Surrogate-model predictions

tetragonal CuAl2(101) on tetragonal TiAl(101) / ML-r²SCAN+rVV10 / work of separation: 2.9 J/m²